Estimates from a network trained on simulations for known or invented materials (not first-principles results)

crystal; symmetry; theory; result
Sr3CrTi2O9; C2/m; ML-r2SCAN+U; effective mass of a hole (m*_h) 3.3 m0
cesium cadmium chloride; No. 160; ML-r2SCAN+rVV10; effective mass of a hole (m*_h) 1.61 m0
RbC4O3SF9; No. 14; ML-r2SCAN+rVV10; effective mass of a hole (m*_h) 17.5 m0
Ca4Mn3ZnSb4O20; No. 1; ML-r2SCAN+U; effective mass of a hole (m*_h) 5.1 m0
NaTl2ScF6; No. 225; ML-r2SCAN; effective mass of a hole (m*_h) 2.08 m0
scandium oxyfluoride; No. 61; ML-r2SCAN; effective mass of a hole (m*_h) 2.54 m0
aluminum antimonide; No. 136; ML-r2SCAN+rVV10; effective mass of a hole (m*_h) 0.50 m0
Cs2Sc2AtCl9; R-3m; ML-r2SCAN+rVV10; effective mass of a hole (m*_h) 4.3 m0
CsRbBa3IrTa3O13; No. 63; ML-r2SCAN+rVV10; effective mass of a hole (m*_h) 3.01 m0
LuTa3N6; No. 11; ML-HSE06 with spin-orbit coupling where it matters, averaged at 300 K, over all directions; avg. m_h* at the HSE06 level 0.84 m0
Li2CaO2; Pnma; ML-r2SCAN; effective mass of a hole (m*_h) 2.21 m0
K2ZnThBr8; No. 10; ML-r2SCAN+rVV10; effective mass of a hole (m*_h) 4.7 m0
MnLaSbO6; No. 163; ML-r2SCAN+U; effective mass of a hole (m*_h) 5.2 m0
PrNbO4; P2/c; ML-r2SCAN; effective mass of a hole (m*_h) 2.21 m0
AcC4O4·6H2O; No. 14; ML-r2SCAN+U+rVV10; effective mass of a hole (m*_h) 10.8 m0
Hg4ZnAs2Br4; No. 82; ML-r2SCAN+rVV10; effective mass of a hole (m*_h) 1.37 m0
Ca3TiMn2S2O5; No. 1; ML-r2SCAN; effective mass of a hole (m*_h) 6.0 m0
BaYIO6; No. 149; ML-r2SCAN; effective mass of a hole (m*_h) 5.5 m0
C12H15I5S5; No. 2; ML-r2SCAN+rVV10; effective mass of a hole (m*_h) 3.5 m0
Rb6CrReO8; No. 121; ML-r2SCAN; effective mass of a hole (m*_h) 22.6 m0
C14H11AsO; No. 4; ML-r2SCAN+rVV10; effective mass of a hole (m*_h) 7.4 m0
scandium oxyhydroxide; No. 186; ML-r2SCAN+rVV10, averaged at 300 K; ⟨m_h*⟩ 1.92 m0
RbNa2AlF6; No. 1; ML-r2SCAN; effective mass of a hole (m*_h) 28.3 m0
NaLi2AgTe2; No. 62; ML-r2SCAN; effective mass of a hole (m*_h) 0.63 m0
K10Ta3Nb2O20; No. 10; ML-r2SCAN; effective mass of a hole (m*_h) 8.0 m0
ZrGeMoO6; No. 102; ML-r2SCAN+U; effective mass of a hole (m*_h) 7.7 m0
SnAl4Se7; No. 31; ML-r2SCAN+rVV10; effective mass of a hole (m*_h) 2.45 m0
As3O7; No. 4; ML-r2SCAN+U; effective mass of a hole (m*_h) 4.3 m0
C16H26I4P2O8Ti; No. 2; ML-r2SCAN+rVV10; effective mass of a hole (m*_h) 5.6 m0
Na2Mn(PO4)2; No. 147; ML-r2SCAN+U; effective mass of a hole (m*_h) 8.2 m0
Si11H13N5O5; No. 88; ML-r2SCAN+rVV10; effective mass of a hole (m*_h) 5.6 m0
K2Fr(SeO4)2·4H2O; No. 14; ML-r2SCAN; effective mass of a hole (m*_h) 34 m0